Approximate values from a learned model for real and hypothetical materials (not first-principles results).

formula  symmetry  theory  vacuum work function [eV]
Sc6Mn3FeSbSe2(0001)  P-62m  ML-DFT-r2SCAN  3.98